Rough figures, taken from calculations and perturbed at random

[approximate HSE06] monoclinic HfO2, Mg_Hf-Li_i pair (remark: the host may rearrange around Mg_Hf–Li_i(+1)): E_bind (energy cost of separating the pair) for Mg_Hf^0 + Li_i^+1 → (Mg_Hf-Li_i)^+1 = 0.35 eV
[approximate HSE06] β-Ga2O3 in C2/m, Al_Ga-Cl_O pair: E_bind (energy cost of separating the pair) for E_F = E_v + E_g/2 = 0.05 eV
[approximate HSE06] molybdenite (MoS2) in P63/mmc, C_S-W_Mo pair: E_bind (energy cost of separating the pair) for C_S^-1 + W_Mo^0 → (C_S-W_Mo)^-1 = 0.08 eV
[approximate HSE06] hexagonal GaN, C_Ga-Vac_Ga pair: E_bind (energy cost of separating the pair) for C_Ga^+1 + Vac_Ga^+1 → (C_Ga-Vac_Ga)^+2 = 1.05 eV